Machine-learning estimates, not calculations

We ran surrogate r2SCAN+rVV10 on Pm-3m CoAl(111) on Pm-3m RbAu(110) (remark: this method failed a lab check: work of separation) and found that its work of separation is 1.67 J/m².

When Fm-3m Pt(111) on Pnma BaBr2(101) is calculated with surrogate r2SCAN+rVV10 (remark: this method failed a lab check: work of separation), the work of separation is 0.64 J/m².

When P63/mmc Sr(10-11) on Fm-3m Rh(111) is calculated with surrogate r2SCAN+rVV10, the work of separation is 2.7 J/m².

When Pbam Ru5Si3(100) on Pm-3m NbIr3(100) is calculated with surrogate r2SCAN+rVV10, the work of separation is 5.5 J/m².

We ran surrogate r2SCAN+rVV10 on Pbca HfO2(011) on P21/m HfS3(001) and found that its work of separation is 0.44 J/m².

When P4/mbm Hf3Si2(110) on Cmcm Fe3Al2Si4(010) is calculated with surrogate r2SCAN+rVV10, the work of separation is 4.65 J/m².

When Be(0001) on AlPO4(10−12) (berlinite structure) is calculated with surrogate r2SCAN+rVV10 (remark: this method failed a lab check: a work of adhesion's change between two substrates), the work of separation is 0.53 J/m².

When Pnma Cr3C2(101) on C2/m Ni3Sn4(001) is calculated with surrogate r2SCAN+rVV10, the work of separation is 3.16 J/m².